Estimates, from a fitted model

ML-estimated refractive index
ZrCl4O12 [P42/n] is 1.7
AlCoF6 is 1.5
ZnH<sub>6</sub>N<sub>2</sub>F<sub>2</sub> is 1.5
Hg2Pd3Cl8 is 2.1
Cd<sub>2</sub>Rb<sub>2</sub>Te<sub>3</sub>O<sub>12</sub> is 1.9
MgH<sub>4</sub>F<sub>3</sub>N is 1.4
NiCaSrF<sub>6</sub> is 1.4
Cs<sub>0.9</sub>Na<sub>0.1</sub>BiSiO<sub>4</sub> is 1.9